Crystal & Space group & System & Theory & Remark & Result \\
\hline
crystalline Ta3HfN4–HfO2 interface, interfacial oxygen 4.5 nm⁻² & - & - & ML-r²SCAN & a learned potential made the glass; this method failed a lab check & eWF 4.46 eV \\
(100)-oriented Li4OsO4 surface & I4/m, tetragonal & - & ML-RPBE & - & RPBE ΔE_ads(*N) 1.56 eV \\
C4H5YCl2O7S & Pc, monoclinic & - & ML-r²SCAN+rVV10 & - & effective hole mass 9.6 m_e \\
CuMgAlO3 & C2221 & (301) surface & ML-r²SCAN+rVV10 & - & E_surf 1.55 J/m² \\